Machine-learning estimates, not calculations

formula & theory & remark & work of separation per unit area [J/m^2] \\
\hline
antifluorite Na₂O (110) on an orthorhombic LiC (011) substrate & estimated r²SCAN+rVV10 & - & 0.8 \\
Immm K2PtS2(011) on P-62m CaAgP(10-10) & estimated r²SCAN+rVV10 & - & 0.65 \\
B2 NdCd (111) on a rhombohedral Ti₅Al₂C₃ (0001) substrate & estimated r²SCAN+rVV10 & - & 3.02 \\
half-Heusler HoNiSb (110) on an orthorhombic GeS (100) substrate & estimated r²SCAN+rVV10 & - & 1.03 \\
tetragonal HgCdTe₂ (001) [zincblende (100)] on a hexagonal InGaO₃ (101̄2) substrate & estimated r²SCAN+rVV10 & - & 0.46 \\
D8m W₅Si₃ (101) on a rhombohedral NaTlO₂ (101̄4) substrate & estimated r²SCAN+rVV10 & this method failed a lab check: work of separation & 2.24 \\
matlockite-type BaHCl (001) on an orthorhombic CaCl₂ (100) substrate & estimated r²SCAN+rVV10 & - & 0.24 \\
tetragonal Pd₄S (110) on a tetragonal MnIr (112) substrate & estimated r²SCAN+rVV10 & - & 3.88 \\
hexagonal TaB₂ (101̄2) on a rhombohedral KDyS₂ (101̄1) substrate & estimated r²SCAN+rVV10 & this method failed a lab check: work of separation & 1.45 \\
hexagonal Hf (0001) on a monoclinic CaGa₄O₇ (100) substrate & estimated r²SCAN+rVV10 & this method failed a lab check: work of separation & 3.37 \\
Fm-3m Cu(100) on Cmcm InBr(010) & estimated r²SCAN+rVV10 & this method failed a lab check: work of separation & 0.98 \\
Pm-3m CoAl(111) on I-42d AgAlSe2(101) & estimated r²SCAN+rVV10 & this method failed a lab check: work of separation & 2.08 \\
cubic Ca (100) on a hexagonal Nb₃Se₄ (101̄0) substrate & estimated r²SCAN+rVV10 & - & 1.53 \\
hexagonal Hf (101̄1) on a cubic CoGa (110) substrate & estimated r²SCAN+rVV10 & - & 3.91 \\
cubic MgAu (100) on a rutile-type RuO₂ (100) substrate & estimated r²SCAN+rVV10 & - & 2.83 \\
cubic SrMg (100) on a monoclinic CuAl (112̄) substrate & estimated r²SCAN+rVV10 & - & 2.09 \\
tetragonal WB (001) on a cubic GeTe (100) substrate & estimated r²SCAN+rVV10 & this method failed a lab check: work of separation & 1.72 \\
cubic LaMg (110) on a rhombohedral NiS (022̄1) substrate & estimated r²SCAN+rVV10 & - & 3.02 \\
hcp Er (0001) on a L12 ScRh₃ (111) substrate & estimated r²SCAN+rVV10 & - & 3.94 \\
trigonal ZrTe₂ (0001) on a P-AuBr (001) substrate & estimated r²SCAN+rVV10 & this method failed a lab check: work of separation & 0.2 \\
face-centered cubic Pd (111) on a zircon-type CaCrO₄ (100) substrate & estimated r²SCAN+rVV10 & this method failed a lab check: work of separation & 0.93 \\
rhombohedral PdCoO₂ (011̄2) on an orthorhombic FeAl₆ (100) substrate & estimated r²SCAN+rVV10 & - & 2.81 \\
tetragonal WSi₂ (001) on a zinc-blende AgI (100) substrate & estimated r²SCAN+rVV10 & this method failed a lab check: work of separation & 0.87 \\
face-centered cubic Th (111) on a tetragonal MgSiAs₂ (100) substrate & estimated r²SCAN+rVV10 & this method failed a lab check: work of separation & 2.17 \\